# ML estimates for possibly hypothetical materials

When SrSe2 (P21/c, monoclinic) is calculated with ML-r2SCAN + spin-orbit coupling, the k-linear spin-splitting coefficient of the valence band is 0.0000 eV Å. When HoGa5FeNi5 (C2/m, monoclinic) is calculated with ML-r²SCAN (remark: 4f moments left out), the spin polarization ratio at the Fermi energy (absolute value) is 0.2 %. We ran ML-r²SCAN on Sc3Rh2Au (P4/mmm, tetragonal) and found that its ε2^inter(0.75 eV) is 40.7. We ran ML-HSE06 on BaLi13HI17Cl (P4/nmm) and found that its refr. index is 1.91. We ran ML-r²SCAN on La4Pd12In (Im-3m, cubic) and found that its 550 nm reflectance is 48.1 %. We ran ML-r2SCAN+rVV10 on Rb2NaCd3Au3S6 (C2/m, monoclinic) and found that its F_vib including zero-point energy at 50 K is 25.6 meV atom⁻¹. We ran ML-r²SCAN on Sr3Ca3B8Pd4Pt4 (R3) and found that its ε2^inter(2 eV) is 13.3. We ran ML-r2SCAN shifted to the HSE06 gap on CuInHfS3 (Cmcm, orthorhombic) and found that its optical birefringence (λ → ∞) is 0.145. When RbNaReBr6 (P-31c, trigonal) is calculated with ML-r2SCAN+rVV10, the estimated Eg^SOC is 1.80 eV. When a native sulfur interstitial in ordered Mg0.5Zn0.5S (I-42d, tetragonal) is calculated with ML-HSE06 (remark: further charges may be stable), the (0/-) thermodynamic transition level below the conduction band edge is 1.11 eV. When Ca3In3SnBi2 (P-62m, hexagonal) is calculated with ML-r2SCAN+rVV10, the ε2^inter(2 eV) is 20.7. We ran ML-r2SCAN+U on Sr2Fe2SiO7 (Cmm2, orthorhombic) and found that its magnetic moment is 0.000 μ_B/atom. When CaMg5Zn2 (Immm) is calculated with ML-r²SCAN, the R at the reflectance dip is 72.0 %. We ran ML-r²SCAN on Fe6CrPt5 (Pmmm, orthorhombic) and found that its energy advantage of parallel spin alignment over the best alternative arrangement is -33 meV per magnetic atom. When La3Mg2Al2Ga5Ag (P3, trigonal) is calculated with ML-r²SCAN, the transverse contraction ratio is 0.242. We ran ML-r²SCAN on La3Tl5 (Cmcm, orthorhombic) and found that its P-wave velocity VP is 2.87 km s⁻¹. When Ca2La4As3N2 (I4/mmm, tetragonal) is calculated with ML-r2SCAN+rVV10, the minimum unscreened ħω_p over polarizations is 0.29 eV. When Na3Y12Sc3B14O45 (P-62m, hexagonal) is calculated with ML-r²SCAN, the F_vib including zero-point energy at 50 K is 92.2 meV atom⁻¹. We ran ML-r2SCAN+U shifted to the HSE06 gap on Ba5Pr8Mn4S21 (I4/m, tetragonal) and found that its Abbe's number is 11.0. We ran ML-r²SCAN on Y2Pd2Ge (C2/c, monoclinic) and found that its minimum unscreened ħω_p over polarizations is 1.83 eV. When Na3BAs2 (P21/m) (at 300 K) is calculated with ML-r²SCAN, the lattice thermal conductivity κL for 100 nm grains is 0.83 W/m-K. We ran ML-r²SCAN on BaLa2Rh6 (P6/mmm, hexagonal) and found that its single-crystal elastic constant C44 is 29.2 GPa. We ran ML-r²SCAN on GdY3Mo2O12 (Fm-3m) and found that its estimated volume deformation potential of the band gap aV is 0.13 eV. When TlCSO3F3 (R-3, rhombohedral) is calculated with ML-r2SCAN+rVV10 shifted to the HSE06 gap, the refractive index nc at 589 nm is 1.63.